# Machine-learning estimates for known or invented materials (not first-principles results)

[ML-r²SCAN+rVV10] AgAlSnTe4 [I-4]: effective hole mass = 0.54 m0
[ML-r²SCAN] K2OF [No. 52]: ΔH_f = -1.98 eV per atom
[ML-r²SCAN+rVV10 with HSE06 band edges] BaMgTe2 [No. 26], Mg-site Ni (Ni_Mg), under the most favorable growth conditions for the defect (remark: further charges may be stable): defect formation energy E^f for a mid-gap Fermi level = 0.85 eV
[ML-r²SCAN] AcAmPa2Cd4O12 [Fm-3m]: average electron effective mass = 6.9 m0
[ML-r²SCAN] Ba3GdFe4O12 [No. 229]: shear modulus μ = 96 GPa
[ML-r²SCAN+rVV10] P45In36Nb19 glass (remark: a learned potential made the glass): ΔE_f = -0.28 eV per atom
[ML-r²SCAN] CaPtF5 [No. 15]: bulk modulus B = 61 GPa
[ML-HSE] Rb2PbCdSe4 [No. 2]: predicted energy gap = 1.71 eV
[ML-HSE] MgTeH2S [No. 1]: predicted energy gap = 3.61 eV
[ML-HSE] In16TaMo15O48 [No. 2]: predicted energy gap = 0.61 eV
[ML-r²SCAN] Lu3Si5 on AlGaSb2(110): areal energy density of the interface = 0.30 J/m^2
[ML-r²SCAN] LaCu3Sc2O6 [No. 189], neutral O vacancy (V_O), O-rich: defect formation enthalpy ΔH_f = 5.09 eV
[ML-r²SCAN] Ag2Ta4O11 [Cc], at 300 K: isotopically pure κ_ph = 1.39 W m-1 K-1
[ML-r²SCAN+rVV10] V2Al3C [Im-3m], (110) surface: surface energy σ = 1.77 J/m^2
[an ML model of a dielectric-dependent hybrid+SOC] PbSn0.5Hf0.5O3/SrSn0.25Hf0.75O3, strained to PbZr0.25Sn0.75O3 (001) (remark: this method failed a lab check): VBM of PbHf0.5Sn0.5O3 relative to SrHf0.75Sn0.25O3 = 1.14 eV
[ML-r²SCAN+rVV10 with HSE06 band edges] ZrH2(112) (I4/mmm)/HfSiO4(110) (I41/amd) interface, fit 2 (remark: this method failed a lab check): n-type Schottky barrier height = 1.83 eV